Rough figures, taken from calculations and perturbed at random

{"compound": "zinc-blende GaP", "space_group": "F-43m", "system": "N on P's site next to a vacancy of Ga", "method": "approximate HSE06 hybrid DFT", "remark": "N_P–v_Ga(+1) can rearrange into a lower defect; the host may rearrange around N_P–v_Ga(+1); N_P–v_Ga can rearrange into a lower defect; at or just beyond a band edge in HSE06", "(0/+) donor level above the valence band [eV]": 0.21}
{"compound": "InGaZnO4", "space_group": "P2/m, No. 10", "system": "Sn_Ga–Li_Zn complex, atomically ordered alloy", "method": "approximate HSE06 hybrid DFT", "(+/2+) double donor level above the valence band [eV]": 0.83}
{"compound": "monoclinic ZrO2", "system": "Si_Zr–Nb_Zr complex", "method": "approximate HSE06 hybrid DFT", "(0/+) donor level above the valence band [eV]": 4.33}
{"compound": "wurtzite GaN", "space_group": "P63mc", "system": "Cd on Ga's site next to In on Ga's site", "method": "approximate HSE06 hybrid DFT", "(−/0) acceptor level above the valence band [eV]": 0.11}